crystal	space group	functional	maximum longitudinal piezoelectric voltage coefficient g$_{33}$* [mV m/N]
monoclinic BaBe(PO$_4$)Cl	Cc	ML-r2SCAN	72
Mg3Zn3Te5Se	F-43m	ML-r2SCAN+rVV10 and r2SCAN	21
monoclinic KB$_3$N$_2$O$_3$	Pm	ML-r2SCAN	76
tetragonal FeZrNbO$_6$	P4$_2$nm	ML-r2SCAN+U and HSE06	3
MgBeZn10Se12	P2	ML-r2SCAN	6
monoclinic Pb$_4$Hf$_4$O$_{11}$	Pm	ML-r2SCAN	62
monoclinic Rb$_3$Y$_3$Sn$_2$PbSe$_{12}$	P2$_1$	ML-r2SCAN+rVV10 and r2SCAN	81
tetragonal NiZn$_4$O$_5$	I$\bar{4}$m2	ML-r2SCAN	86
tetragonal ZnSrSi$_2$As$_4$	I$\bar{4}$	ML-r2SCAN	64
tetragonal Li$_5$Ho$_4$Si$_4$O$_{16}$F	I$\bar{4}$	ML-r2SCAN	15
orthorhombic Cu$_2$CdSiSe$_2$S$_2$	Fmm2	ML-r2SCAN	41
orthorhombic Sr$_2$ZnSbP	Cmc2$_1$	ML-r2SCAN+rVV10 and r2SCAN	29
Zr3Pd4Sb4	I-42m	ML-r2SCAN	2
cubic KNaLaNbO$_5$	P2$_1$3	ML-r2SCAN	44
monoclinic AgZnInS$_3$	Cm	ML-r2SCAN+rVV10 and r2SCAN	75
monoclinic Mg$_2$WO$_4$(SeO$_3$)	P2$_1$	ML-r2SCAN	144